Surrogate-model predictions

| Formula | Theory | Interfacial work of separation [J m⁻²] |
|---|---|---|
| Ag2O3(010)/B6O(01-12) interface | surrogate r2SCAN+rVV10 | 5.14 |
| ThSe2(101)/cubic CdSe(110) interface | surrogate r2SCAN+rVV10 | 0.53 |